Values estimated by a neural network for materials that may not exist (not simulated directly).

BiAsS3 [Pna21] / ML-r²SCAN / shear modulus G 10 GPa
glassy SiO2-In2O3 (molar ratio 87.6:12.4) / an ML model of a learned potential / ρ_mass 2.7 g/cm3
Ba5V5O14 [Pm] / ML-HSE / high-frequency dielectric constant 5.3
MgCuAu2 [Fm-3m] / ML-r²SCAN / formation energy -0.3 eV atom⁻¹
C12H15Cl2O4P [P21], (001) surface, from the bulk band edges / ML-HSE / valence band maximum below the vacuum level 6.5 eV
interface between In3Hf and a-ZrO2 / ML-r²SCAN (remark: a learned potential made the glass) / unrelaxed work of adhesion 1.0 J/m²
La4V2O11 [P1], V vacancy / ML-r2SCAN with HSE06 band edges (remark: further charges may be stable) / (+/0) CTL above the VBM 1.5 eV
Ba4ZnMo3As2O18 [C2] / ML-r2SCAN+U / hole mass 11 m_0
W [Pm-3n], dilute S solute / ML-r²SCAN / enthalpy of dissolution of the solute from its elemental form 2.3 eV
interface of GaSb0.8125As0.1875 with AlAs on a (001) GaAs substrate / ML-HSE06+SOC (remark: this method failed a lab check) / conduction-band offset (AlAs minus GaAs0.1875Sb0.8125) -0.1 eV
amorphous Ga oxynitride with 23% N / ML-r²SCAN (remark: a learned potential made the glass) / total dielectric constant (electronic + ionic) 12
C6H8N4O6S2 [C2/c], (31-4) surface plane, from the bulk band edges / ML-r²SCAN / valence band maximum below the vacuum level 6.8 eV
interface between AlRu and a-HfSiO4 / ML-r²SCAN (remark: a learned potential made the glass) / unrelaxed work of adhesion 1.4 J/m²
samarium vanadate [I41/amd] / ML-HSE / high-frequency dielectric constant 3.7
ScPd on top of GaN(000-1) / ML-r2SCAN with HSE06 band edges (remark: this method failed a lab check) / Schottky barrier Φ_n 0.5 eV
BaO2(001) (I4/mmm) on CdS(10-10) (P63mc) / ML-r2SCAN+rVV10 (remark: this method failed a lab check) / work of interfacial separation 0.5 J/m²
La3AlN [P63/mmc], neutral N vacancy, N-rich / ML-r²SCAN / E_f 3.9 eV
amorphous Si61B39 oxide / ML-r2SCAN+rVV10 (remark: a learned potential made the glass) / formation energy E_f -2.8 eV atom⁻¹
amorphous Ga64Al22Sc14 oxynitride with 30% N / ML-r²SCAN (remark: a learned potential made the glass) / estimated bandgap energy with band tails included 2.7 eV
AgBiP2Se6 homobilayer (parent space group 148) / ML-r2SCAN+rVV10 (remark: this method failed a lab check) / interlayer separation energy 0.26 J/m²
Ca6In3Co3S16 [I4/mmm] / ML-HSE / estimated energy gap 0.0 eV
interface of GaSb0.875As0.125 with Mg0.4375Hg0.5625S on a (001) InP substrate / ML-HSE06+SOC (remark: this method failed a lab check) / conduction-band offset (Hg0.5625Mg0.4375S minus GaAs0.125Sb0.875) -0.8 eV
Ag2BaSnSe4(001) (I222)/Na2Se(111) (Fm-3m) / ML-r2SCAN+rVV10 with HSE06 band edges / valence-band offset (Ag2BaSnSe4 minus Na2Se) 0.7 eV
interface of Ga0.5In0.5P with Mg0.375Cd0.625S on a (001) GaAs substrate / ML-HSE06+SOC (remark: this method failed a lab check) / conduction-band offset (Cd0.625Mg0.375S minus In0.5Ga0.5P) -0.3 eV
La6RhAg5 [Cmmm] / ML-r²SCAN / shear modulus G 16 GPa
LaRh2C2 [Fddd] / ML-r²SCAN / formation energy -0.3 eV atom⁻¹
scandium monoselenide [P63/mmc] / ML-HSE / estimated energy gap 0.0 eV
film of RuO2(110) (P42/mnm) on Cs2S3(110) (Cmc21) / ML-r2SCAN+rVV10 with HSE06 band edges (remark: this method failed a lab check) / Schottky barrier Φ_n 1.9 eV
CuZn(110)/ZrO2(−111) (baddeleyite type) interface / ML-r2SCAN+rVV10 (remark: this method failed a lab check) / work of separation (WoS) 0.9 J/m²
amorphous In0.8Tm0.2O1.5 on monolayer MoTe2 / ML-r2SCAN with hybrid band edges (remark: a learned potential made the glass; this method failed a lab check; 4f levels left out) / conduction-band offset (In0.8Tm0.2O1.5 minus MoTe2) -0.6 eV
Sc2MgNb4Ru4Ge4 [P-42m], temperature: 300 / ML-r²SCAN / directionally averaged lattice thermal conductivity κ_l at 300 K for a monoisotopic composition (Peierls–Boltzmann equation, r2SCAN) 10 W/m·K
La6Si2AsTe3 [C2/m] / ML-r2SCAN+rVV10 / bulk modulus B_0 60 GPa